Every entry in this file is a machine-learned estimate of what the listed functional would return, not a calculated or measured result. Some random noise has been added.

Property: neutral-pair binding energy (positive when the pair is more stable than its separate neutral parts); system: the Pt_Mo substitutional defect and substitutional N on the S site in adjacent positions in the bulk 2H-MoS2 lattice; ML-HSE06 value: 0.21 eV.
For a single S vacancy and Au at a site normally held by Mo side by side in monolayer MoS2, the neutral-pair binding energy (positive when the pair is more stable than its separate neutral parts) at the ML-HSE06 level of theory is 2.5 eV.
Density functional theory with ML-HSE06 puts the complex binding energy (sum of the two neutral formation energies minus that of the neutral pair) for a defect pair in wurtzite ZnO with one Co atom in an interstitial position next to one Ga atom in place of a host Zn atom at 0.6 eV.
[ML-HSE06] The pairing energy (isolated neutral defects minus neutral pair, positive if bound) for Na at a site normally held by Ti as a nearest neighbour of a single Ta interstitial in TiO2 (P42/mnm) is about 6.9 eV.
In this work, the pairwise binding energy for bulk 2H-MoS2 with the Cr_Mo substitutional defect sitting right next to Na substituting for Mo (remark: all defects neutral) at the ML-HSE06 level is 0.5 eV.
In the case of cuprite Cu2O with the Au interstitial sitting right next to substitutional Cd on the Cu site, the binding energy (neutral pair relative to its separate neutral parts, positive if bound) from ML-HSE06 is 1.9 eV.
Going by ML-HSE06, the binding energy (drop in energy from two distant neutral defects to one neutral pair) for a complex of the Sc_i defect and Sb at a site normally held by C at nearest-neighbour separation in 3C-SiC should be about 0.5 eV.
